| Crystal | Space group | Method | Modulus of hydrostatic compression [GPa] |
|---|---|---|---|
| Pt₃Cu₂In | #164 | ML-r²SCAN | 194 |
| BaRuCoSi₂ | #119 | ML-r²SCAN | 64 |
| Mn6ZnSn | Pm-3 | ML-r²SCAN | 75 |
| Rh₅Pd₆ | #65 | ML-r²SCAN | 208 |